Surrogate-model predictions:

compound & space group & system & method & remark & result \\
\hline
YH2 contact on In2AsP(001) & - & - & ML-r2SCAN with HSE06 band edges & this method failed a lab check & E_c − E_F at the interface -0.3 eV \\
Hf3Rh5 contact on InAs(100) & - & - & ML-r²SCAN & - & interface energy E_int 0.8 J/m2 \\
Cr2PtSn & P4/mmm, no. 123 & - & ML-r²SCAN & - & ΔE_f -0.2 eV/atom \\
MoWO6 & R-3, no. 148 & oxygen interstitial & ML-HSE & further charges may be stable & (+/0) defect level above the top of the valence band 1.7 eV \\